amorphous Ga55Ta32La13 oxide by ML-DFT-r2SCAN (remark: a learned potential made the glass) => DC dielectric constant 14.9
non-crystalline Si$_{0.68}$Mg$_{0.27}$Sn$_{0.05}$O$_{1.73}$ by ML-DFT-r2SCAN (remark: a learned potential made the glass) => DC dielectric constant 5.83
non-crystalline Al$_{0.64}$Ta$_{0.31}$Si$_{0.05}$O$_{1.835}$ by ML-DFT-r2SCAN (remark: a learned potential made the glass) => DC dielectric constant 10.8
non-crystalline In$_{0.49}$Ge$_{0.4}$Si$_{0.11}$O$_{1.755}$ by ML-DFT-r2SCAN (remark: a learned potential made the glass) => DC dielectric constant 11.2
non-crystalline La$_{0.75}$Bi$_{0.25}$O$_{1.5}$ by ML-DFT-r2SCAN (remark: a learned potential made the glass) => DC dielectric constant 24.6
non-crystalline N$_{28}$Ta$_{72}$ (ρ = 2.577 g/cm³) by ML-DFT-r2SCAN (remark: a learned potential made the glass) => DC dielectric constant 17.7
non-crystalline HfSiZrO$_x$N$_y$ (Hf:Si:Zr = 47:31:22, O:N = 70:30) by ML-DFT-r2SCAN (remark: a learned potential made the glass) => DC dielectric constant 17.3
amorphous Si67P25K8 oxide by ML-DFT-r2SCAN (remark: a learned potential made the glass) => DC dielectric constant 4.44
non-crystalline Ge$_{21}$La$_{23}$P$_{25}$Se$_{31}$ by ML-DFT-r2SCAN (remark: a learned potential made the glass) => DC dielectric constant 21.7
non-crystalline Zr$_{0.4}$Si$_{0.36}$Ti$_{0.24}$O$_2$ by ML-DFT-r2SCAN (remark: a learned potential made the glass) => DC dielectric constant 13.8
amorphous Si56Al26B11Ca7 oxide by ML-DFT-r2SCAN (remark: a learned potential made the glass) => DC dielectric constant 5.10
non-crystalline Na$_{43}$Si$_{25}$Te$_{32}$ by ML-DFT-r2SCAN (remark: a learned potential made the glass) => DC dielectric constant 12.6
amorphous Bi69Ti26Mo5 oxide by ML-DFT-r2SCAN (remark: a learned potential made the glass) => DC dielectric constant 28.6
non-crystalline Ta$_{0.58}$Ba$_{0.22}$La$_{0.2}$O$_{1.97}$ by ML-DFT-r2SCAN (remark: a learned potential made the glass) => DC dielectric constant 17.0
non-crystalline Hf$_{24}$Se$_{58}$Te$_{18}$ by ML-DFT-r2SCAN (remark: a learned potential made the glass) => DC dielectric constant 19.1
amorphous Si50Ni38Nb12 oxide by ML-DFT-r2SCAN (remark: a learned potential made the glass) => DC dielectric constant 7.17
non-crystalline Al$_{17}$As$_{63}$Se$_{20}$ by ML-DFT-r2SCAN (remark: a learned potential made the glass) => DC dielectric constant 13.7
amorphous Al71Sr29 oxide by ML-DFT-r2SCAN (remark: a learned potential made the glass) => DC dielectric constant 9.5
non-crystalline As$_{47}$Si$_{12}$Te$_{41}$ by ML-DFT-r2SCAN (remark: a learned potential made the glass) => DC dielectric constant 17.5
amorphous Ba74Al26 oxynitride with 19% N by ML-DFT-r2SCAN (remark: a learned potential made the glass) => DC dielectric constant 17.8
non-crystalline Ti$_{0.62}$Bi$_{0.25}$Ge$_{0.13}$O$_{1.875}$ by ML-DFT-r2SCAN (remark: a learned potential made the glass) => DC dielectric constant 26.4
non-crystalline Si$_{0.72}$Ti$_{0.28}$O$_2$ by ML-DFT-r2SCAN (remark: a learned potential made the glass) => DC dielectric constant 5.88
non-crystalline Si$_{0.67}$Ti$_{0.33}$O$_2$ by ML-DFT-r2SCAN (remark: a learned potential made the glass) => DC dielectric constant 6.50
amorphous K70Si30 oxide by ML-DFT-r2SCAN (remark: a learned potential made the glass) => DC dielectric constant 7.6